Surrogate-model predictions for known or invented materials.

Crystal  Space group  Case  Functional  Remark  Result
Ti$_{6}$Al$_{3}$SnPd$_{2}$Au$_{6}$  P1, No. 1  -  ML-r²SCAN  -  bulk resistivity at room temperature 120 micro-ohm cm
amorphous Ti0.9B0.1O1.19N0.51 on SiGe3  -  -  ML-r2SCAN with hybrid band edges  a learned potential made the glass; this method failed a lab check  conduction-edge offset (barrier for electrons) 0.49 eV
copper magnesium tin sulfide (Cu$_{2}$MgSnS$_{4}$)  I$\bar{4}$, No. 82  Sb substituting for Sn  ML-r2SCAN with HSE06 band edges  further charges may be stable  trap level E$_{t}$ − E$_{v}$ (+/0) 0.78 eV
Ba$_{3}$Ge$_{5}$  Cmcm, No. 63  Ge vacancy diffusion, path: the easiest  ML-r2SCAN on a learned potential's paths  -  migration energy 1.54 eV
interface of In$_{0.75}$Ga$_{0.25}$As$_{0.75}$Sb$_{0.25}$ with In$_{0.1875}$Al$_{0.8125}$As$_{0.125}$Sb$_{0.875}$ (substrate: AlAs$_{0.125}$Sb$_{0.875}$(001))  -  -  ML-HSE06+SOC  this method failed a lab check  CBO (In$_{0.1875}$Al$_{0.8125}$As$_{0.125}$Sb$_{0.875}$ − In$_{0.75}$Ga$_{0.25}$As$_{0.75}$Sb$_{0.25}$) 1.30 eV
Si$_{27.1}$Ti$_{6.8}$O$_{62.8}$N$_{3.3}$ glass  -  -  ML-HSE06  a learned potential made the glass  predicted band gap (tail states included) 4.05 eV
Na$_{2}$BaO$_{2}$(110) surface  I4/mmm, No. 139  -  ML-r2SCAN+D4  -  surface energy γ 0.52 J/m2
Ibam SiSe2(110) on Im-3 IrAs3(110)  -  -  ML-r2SCAN+rVV10 with HSE06 band edges  -  VBO (SiSe$_{2}$ − IrAs$_{3}$) -2.34 eV
Ga$_{2}$AsP(001) contacted by IrTe$_{2}$  -  -  ML-r2SCAN with HSE06 band edges  this method failed a lab check  Schottky barrier height for electrons 1.27 eV
hexagonal ditantalum nitride(10$\bar{1}$1) surface  P$\bar{3}$1m, No. 162  -  ML-r²SCAN  -  workfunction 3.46 eV
Na6SiO4(SO4)  I41/amd  Ag on S's site  an ML model of the study of a defect (r2SCAN, against HSE06's band edges)  further charges may be stable  E$_{form}$ (mid-gap Fermi level, growth conditions favoring the defect) 3.51 eV
Sn$_{4}$C  Cmcm, No. 63  -  ML-PBEsol  -  bulk resistivity at room temperature 25.0 micro-ohm cm
interface of Hg$_{0.6875}$Zn$_{0.3125}$Te with Hg$_{0.375}$Cd$_{0.625}$Te (substrate: MgTe(001))  -  -  ML-HSE06+SOC  this method failed a lab check  CBO (Hg$_{0.375}$Cd$_{0.625}$Te − Hg$_{0.6875}$Zn$_{0.3125}$Te) 0.24 eV
ZnAs2  Pna21  -  ML-r²SCAN  -  modulus of elasticity in shear 35.1 GPa
Hf$_{2}$Mg$_{3}$Mo$_{3}$Pt$_{5}$O$_{26}$  P3$_{2}$21, No. 154  -  ML-r²SCAN  -  m$_{h}$ 5.6 m_e
Bi$_{4}$Se$_{3}$O$_{3}$(010) surface  Pmc2$_{1}$, No. 26  -  an ML model of the study of adsorption in HSE06+D4 (starting from r2SCAN+rVV10's structures)  -  H adsorption energy (HSE06+D4) 0.52 eV
SnTe$_{3}$O$_{8}$  Ia$\bar{3}$, No. 206  -  ML-r²SCAN  -  electronic contribution to the dielectric constant 4.26
indium holmium nitride InHoN2  Pna2_1, no. 33  Zn_N center  an ML model of the study of a defect (r2SCAN, against HSE06's band edges)  further charges may be stable  E$_{form}$ (mid-gap Fermi level, growth conditions favoring the defect) 3.07 eV
Dy$_{6}$NpO$_{12}$(01$\bar{1}$2) surface  R$\bar{3}$, No. 148  from the bulk band edges  ML-r²SCAN  4f levels left out  IP 4.96 eV
Ti with Pd in solid solution (550 K)  -  -  ML-r²SCAN  -  grain boundary segregation free energy -0.33 eV
B$_{20.8}$Mg$_{17}$Si$_{4.7}$O$_{57.5}$ glass  -  -  ML-r2SCAN with HSE06's shift  a learned potential made the glass; this method failed a lab check  predicted Tauc optical gap 6.57 eV
Ti$_{5}$Mn$_{7}$(10$\bar{1}$0) surface  P$\bar{3}$m1, No. 164  -  ML-RPBE  -  ΔE_CO* (RPBE) -2.60 eV
barium orthostannate (Ba$_{2}$SnO$_{4}$)  P4$_{2}$/ncm, No. 138  (112) surface plane, from the bulk band edges  ML-HSE06  -  IP 5.47 eV
La(111) on CeO2(110) (fluorite structure)  -  -  ML-r2SCAN+rVV10 with HSE06 band edges  -  Schottky barrier height for electrons 0.62 eV